Approximate values from a learned model

[ML-r2SCAN+rVV10 with HSE06 band edges] bcc Cr (100)/trirutile ZnSb₂O₆ (100) interface (remark: this method failed a lab check): φ_Bn = -0.49 eV
[ML-r2SCAN+rVV10 with HSE06 band edges] hexagonal Zr (0001)/tetragonal Ag₂BaGeS₄ (001) interface (remark: this method failed a lab check): φ_Bn = 0.70 eV
[ML-r2SCAN+rVV10 with HSE06 band edges] P63/mcm Ta5N6(0001) on Fm-3m LaP(100) (remark: this method failed a lab check): φ_Bn = -0.61 eV
[ML-r2SCAN+rVV10 with HSE06 band edges] bcc W (110)/trigonal CaMg₂As₂ (0001) interface (remark: this method failed a lab check): φ_Bn = 0.43 eV
[ML-r2SCAN+rVV10 with HSE06 band edges] hexagonal VB₂ (10-11)/olivine-type BeAl₂O₄ (100) interface (remark: this method failed a lab check): φ_Bn = 4.90 eV
[ML-r2SCAN+rVV10 with HSE06 band edges] Fm-3m Pd(100) on P212121 BaGeO3(001) (remark: this method failed a lab check): φ_Bn = 1.90 eV
[ML-r2SCAN+rVV10 with HSE06 band edges] fcc Al (100)/cubic AgCl (100) interface (remark: this method failed a lab check): φ_Bn = 0.85 eV
[ML-r2SCAN+rVV10 with HSE06 band edges] bcc Ta (110)/hexagonal ZnS (0001)A [4H polytype] interface (remark: this method failed a lab check): φ_Bn = 1.43 eV
[ML-r2SCAN+rVV10 with HSE06 band edges] hexagonal WC (11-20)/monoclinic Sb₂AsS₂ (20-1) interface (remark: this method failed a lab check): φ_Bn = 0.42 eV
[ML-r2SCAN+rVV10 with HSE06 band edges] P6/mmm TaB2(10-11) on Pmc21 AlGaN2(010) [wurtzite (10-10)] (remark: this method failed a lab check): φ_Bn = 1.81 eV
[ML-r2SCAN+rVV10 with HSE06 band edges] tetragonal W₅Si₃ (100)/hexagonal BaAgSb (10-10) interface (remark: this method failed a lab check): φ_Bn = 0.49 eV
[ML-r2SCAN+rVV10 with HSE06 band edges] cubic SrHg (110)/triclinic HfZrO₄ (001) [baddeleyite (001)] interface (remark: this method failed a lab check): φ_Bn = 0.84 eV